Estimated by a model fitted to DFT

According to ML-HSE06, Fe on C's site next to P on C's site in C (Fd-3m) (remark: shallow levels aren't counted) has a (+2/+1) level measured from the valence band maximum of 0.41 eV. According to estimated HSE06, the nearest-neighbour configuration of Te at a site normally held by O and a single Cu interstitial in rutile GeO2 (remark: shallow levels aren't counted) has a thermodynamic +3/+2 level above the valence band of 0.72 eV. According to ML-predicted HSE06, substitutional lutetium on the hafnium sublattice beside carbon replacing an oxygen atom in o-HfO2 (Pca21) (remark: shallow levels aren't counted) has a transition level above valence band (0/-1) of 3.34 eV. According to ML-predicted HSE06, Ge on Sc's site next to Zn on Sc's site in cubic Sc2O3 (Ia-3) (remark: shallow levels aren't counted) has a thermodynamic -2/-4 level above the valence band of 5.67 eV. At the estimated HSE06 level, strontium substituting for aluminum beside boron on the aluminum site in α-Al2O3 (remark: shallow levels aren't counted) shows a +1/0 level, VBM-referenced of 0.95 eV. According to ML-estimated HSE06, a complex of C substituting for Ga and a F atom at an interstitial site in wurtzite GaN (P63mc) (remark: shallow levels aren't counted) has a transition level for +1/0 relative to the VBM of 0.93 eV. According to estimated HSE06, Al on B's site next to Zn on B's site in zinc-blende BAs (remark: shallow levels aren't counted) has a (+1/-1) level measured from the valence band maximum of 0.18 eV. At the ML-estimated HSE06 level, Mo on Si's site next to Se on N's site in Si2N2O (Cmc21) (remark: shallow levels aren't counted) shows a +1/0 ionization level above the VBM of 3.56 eV. At the ML-estimated HSE06 level, Fe substituting for Zr as a nearest neighbour of a single P atom replacing O in HfZrO4 (Pc) (an ordered alloy) (remark: shallow levels aren't counted) shows a transition level above valence band (+2/+1) of 2.54 eV. According to ML-predicted HSE06, a nearest-neighbor pair of a V_As vacancy and a vacancy on the arsenic site in In0.5Ga0.5As, with In and Ga in alternate (001) planes (the real alloy is mostly random) (remark: shallow levels aren't counted) has a transition level above valence band (+1/0) of 0.55 eV. At the surrogate HSE06 level, the N-on-S substitution adjacent to a single Sc atom replacing Mo in bulk 2H-MoS2 (remark: shallow levels aren't counted) shows a ε(-1/-2) referenced to the valence band edge of 0.72 eV. According to ML-HSE06, an extra Co atom between lattice sites as a nearest neighbour of substitutional Mo on the La site in rhombohedral LaAlO3 (remark: shallow levels aren't counted) has a thermodynamic charge transition level (+2/+1) from the valence band of 3.15 eV.